Compound, Space group, Method, B0 [GPa]
SrPd2SnP, P4/nmm, ML-r²SCAN, 96